Calculated results with some random noise added

compound, case, theory, remark, result
w-AlN, 1NN complex of one Li atom in place of a host Al atom with Y at a site normally held by Al, approximate HSE06, the host may rearrange around Li_Al–Y_Al(+1), "complex binding energy, Li_Al(+1) + Y_Al(0) → Li_Al–Y_Al(+1) 1.1 eV"
h-BN, single O atom replacing N paired with substitutional C on the N site at nearest-neighbour distance, approximate HSE06, -, "energy lowering upon pairing, C_N(0) + O_N(+1) → C_N–O_N(+1) 0.15 eV"